ML-r2SCAN+rVV10 predicts that Ba4NiP2 (barium nickel phosphide) (I-42d) has a vibrational free energy F_vib at T = 100 K of 12 meV atom⁻¹.
ML-r2SCAN+rVV10 predicts that Si(S2)(As2S6) (Cmce) has a vibrational free energy F_vib at T = 100 K of 42 meV atom⁻¹.
ML-r²SCAN predicts that YZnSbO (P4/nmm) has a vibrational free energy F_vib at T = 100 K of 31 meV atom⁻¹.
ML-r²SCAN gives TlHSiO2 (Pnna) a vibrational free energy F_vib at T = 100 K of 101 meV atom⁻¹.
ML-r²SCAN gives TlCO2V5 (Cc) a vibrational free energy F_vib at T = 100 K of 55 meV atom⁻¹.
ML-r2SCAN+U predicts that BaCoP2O7 (P21/c) has a vibrational free energy F_vib at T = 100 K of 85 meV atom⁻¹.
ML-r²SCAN gives AgIn(AsO4)2 (P-1) a vibrational free energy F_vib at T = 100 K of 70 meV atom⁻¹.
ML-r²SCAN predicts that Ba5(AsO4)3Br (P63/m) has a vibrational free energy F_vib at T = 100 K of 54 meV atom⁻¹.
ML-r2SCAN+rVV10 predicts that SrGe3S4 (Pm) has a vibrational free energy F_vib at T = 100 K of 28 meV atom⁻¹.
ML-r²SCAN gives Cu2HgGeSeO3 (Cm) a vibrational free energy F_vib at T = 100 K of 41 meV atom⁻¹.
ML-r2SCAN+U gives LaNiO2 (P4/mmm) a vibrational free energy F_vib at T = 100 K of 44 meV atom⁻¹.
ML-r²SCAN gives ordered Ba0.5Ca0.5O (I-42d) a vibrational free energy F_vib at T = 100 K of 41 meV atom⁻¹.